Output of a DFT surrogate for possibly hypothetical materials (not first-principles results)

When a Ni$_{3}$B/AlGaN$_{2}$ (10-10) Schottky contact is calculated with ML-r2SCAN, the interfacial energy per unit area (γ$_{int}$) is 2.1 J/m2.
We ran ML-r2SCAN on a GdSi/InAlAs$_{2}$ (001) Schottky contact and found that its interfacial energy per unit area (γ$_{int}$) is -0.4 J/m2.
We ran ML-r2SCAN on an IrGe/ZnTe (110) Schottky contact and found that its interfacial energy per unit area (γ$_{int}$) is 1.1 J/m2.
When a Re$_{3}$B/SiGe (100) Schottky contact is calculated with ML-r2SCAN, the interfacial energy per unit area (γ$_{int}$) is 1.5 J/m2.
When IrSi on F-terminated diamond(001) is calculated with ML-r2SCAN, the interfacial energy per unit area (γ$_{int}$) is -2.2 J/m2.
We ran ML-r2SCAN on an IrGa/GaN (10-10) Schottky contact and found that its interfacial energy per unit area (γ$_{int}$) is 1.2 J/m2.
When ZrSi on AlN(0001) is calculated with ML-r2SCAN, the interfacial energy per unit area (γ$_{int}$) is 2.3 J/m2.
When a Ca$_{2}$In/6H-SiC (0001) Schottky contact is calculated with ML-r2SCAN, the interfacial energy per unit area (γ$_{int}$) is 1.4 J/m2.
We ran ML-r2SCAN on an Y/AlP (001) Schottky contact and found that its interfacial energy per unit area (γ$_{int}$) is -2.0 J/m2.
We ran ML-r2SCAN on a CoSn$_{2}$/CdTe (001) Schottky contact and found that its interfacial energy per unit area (γ$_{int}$) is 0.5 J/m2.
When a Nb$_{3}$Sn/Si (100) Schottky contact, with interfacial Te is calculated with ML-r2SCAN, the interfacial energy per unit area (γ$_{int}$) is 0.7 J/m2.
We ran ML-r2SCAN on PtSi on GaN(10-10) and found that its interfacial energy per unit area (γ$_{int}$) is 1.0 J/m2.
We ran ML-r2SCAN on LaSi2 on ZnTe(001) and found that its interfacial energy per unit area (γ$_{int}$) is -0.5 J/m2.
We ran ML-r2SCAN on a TiPdGe/Ga$_{2}$AsSb (110) Schottky contact and found that its interfacial energy per unit area (γ$_{int}$) is 0.7 J/m2.
When a WSi$_{2}$/In$_{2}$AsP (001) Schottky contact is calculated with ML-r2SCAN, the interfacial energy per unit area (γ$_{int}$) is 1.9 J/m2.
When Co on 6H-SiC(0001) is calculated with ML-r2SCAN, the interfacial energy per unit area (γ$_{int}$) is 2.5 J/m2.
We ran ML-r2SCAN on a Ti$_{2}$Pd/diamond (111) Schottky contact and found that its interfacial energy per unit area (γ$_{int}$) is 2.3 J/m2.
When an Au$_{3}$Zn/Si (100) Schottky contact, with interfacial Pt is calculated with ML-r2SCAN, the interfacial energy per unit area (γ$_{int}$) is 0.2 J/m2.
When an Y$_{3}$Ge$_{5}$/GaP (110) Schottky contact is calculated with ML-r2SCAN, the interfacial energy per unit area (γ$_{int}$) is -0.1 J/m2.
When a TiSi$_{2}$/AlGaSb$_{2}$ (110) Schottky contact is calculated with ML-r2SCAN, the interfacial energy per unit area (γ$_{int}$) is 1.3 J/m2.
We ran ML-r2SCAN on Ta2B on Ge(110) and found that its interfacial energy per unit area (γ$_{int}$) is 1.3 J/m2.
When Zn on N-terminated diamond(111) is calculated with ML-r2SCAN, the interfacial energy per unit area (γ$_{int}$) is 4.0 J/m2.
We ran ML-r2SCAN on a MnSi/In$_{2}$AsP (001) Schottky contact and found that its interfacial energy per unit area (γ$_{int}$) is 1.9 J/m2.
When a GdB$_{6}$/AlGaAs$_{2}$ (001) Schottky contact is calculated with ML-r2SCAN, the interfacial energy per unit area (γ$_{int}$) is 0.7 J/m2.
We ran ML-r2SCAN on a RuB$_{2}$/ZnO (0001) Schottky contact and found that its interfacial energy per unit area (γ$_{int}$) is 0.6 J/m2.
We ran ML-r2SCAN on a V$_{5}$Si$_{3}$/GaSb (100) Schottky contact and found that its interfacial energy per unit area (γ$_{int}$) is 1.6 J/m2.
When a Ta$_{2}$Ni/ZnTe (110) Schottky contact is calculated with ML-r2SCAN, the interfacial energy per unit area (γ$_{int}$) is 1.2 J/m2.
We ran ML-r2SCAN on a LaRh$_{2}$/4H-SiC (000-1) Schottky contact and found that its interfacial energy per unit area (γ$_{int}$) is 0.8 J/m2.
When a HfC/6H-SiC (000-1) Schottky contact is calculated with ML-r2SCAN, the interfacial energy per unit area (γ$_{int}$) is 1.7 J/m2.
We ran ML-r2SCAN on a Eu/O-terminated diamond (100) Schottky contact and found that its interfacial energy per unit area (γ$_{int}$) is -5.3 J/m2.
When MgCu2 on AlGaAs2(001) is calculated with ML-r2SCAN, the interfacial energy per unit area (γ$_{int}$) is 0.5 J/m2.
When Y2In on AlN(0001) is calculated with ML-r2SCAN, the interfacial energy per unit area (γ$_{int}$) is 1.2 J/m2.